Neural-network predictions for real and hypothetical materials:

| Crystal | Space group | Method | Hole effective mass mh* [m₀] |
|---|---|---|---|
| Rb6SrAg3Sb3As | P2 | ML-r2SCAN+rVV10 | 2.66 |
| C16H10Br4O8Zn2 | P21/c | ML-r2SCAN+rVV10 | 6.7 |
| O13Pt3Si2SnSr | Cmce | ML-r2SCAN | 2.97 |
| Rb2Ga2O(AlO3)2 | P21/c | ML-r2SCAN | 14.3 |